These calculated values have been blurred a little, so none is exact.

In this work, the (6+/5+) defect level above the top of the valence band for N on O's site next to a vacancy of O in monoclinic HfO2 (P21/c) (remark: N_O–v_O(+6) may not be converged; the host may rearrange around N_O–v_O(+5)) at the approximate r²SCAN level is 0.25 eV.
For reference, the approximate r²SCAN E_bind of the vacancy-impurity complex (attractive if > 0) for Mn migration by the vacancy mechanism in Ta (Im-3m, bcc, on Ta's site, paired with a vacancy of Ta) is 0.27 eV.
Approximate r²SCAN+rVV10 with HSE06 band edges predicts the conduction-band offset (MoTeS minus HfSe2) for a vertical MoTeS/HfSe2 heterostructure of monolayers to be about 0.01 eV.
Q: What is the approximate r²SCAN with HSE06 band edges hole barrier height for the Si(111)/VSi2 interface, with segregated Zn (remark: this method failed its lab check)? A: 0.7 eV.
Density functional theory with approximate HSE puts the metastable (0/1−) defect level below the bottom of the conduction band for a pair made of O-site N and O-site N in rhombohedral LaAlO3 at about 2.73 eV.
Here the energy to move the dopant from the main interface site to the Ge site in the third atomic layer of Si0.75Ge0.25 for Sb in place of Ge or Si at the interface of Si on Si0.75Ge0.25(001) (1.66×10¹⁴ per cm²) (remark: the alloy is an ordered stand-in) is given by approximate HSE as 0.0 eV.
For reference, the approximate HSE metastable (1−/2−) defect level below the bottom of the conduction band for Hf on La's site next to Hf on La's site in hexagonal La2O3 (P-3m1) (remark: a level of Hf_La–Hf_La(-1) may be missing) is -0.05 eV.
According to approximate HSE, the E_b (neutral defects, energy released on pairing) for S on As's site next to Si on As's site in zinc-blende GaAs (F-43m) equals about 1.5 eV.
The upper limit on E_mig for 3D diffusion for Ge hopping between interstitial positions in HfSiO4 (I41/amd, zircon-type, charge state 0) (remark: The lowest form's or the saddle's largest moves, in the smaller cell and then in HSE06, add up to over 0.8 Å, so HSE06's value is less sure), according to approximate r²SCAN, is 1.23 eV.
For hexagonal AlN(10-10) with a corundum-type Mg4Nb2O9(0001) overlayer, approximate r²SCAN+rVV10 with HSE06 band edges gives the valence-band offset (Mg4Nb2O9 minus AlN) as -1.93 eV.
Our approximate HSE estimate of the E_b (Hf_{Al}^{•} + H_{i}^{•} → (Hf_{Al}–H_{i})^{••}, energy released on pairing) for Hf on Al's site next to interstitial H in alpha-Al2O3 (R-3c) is -0.48 eV.
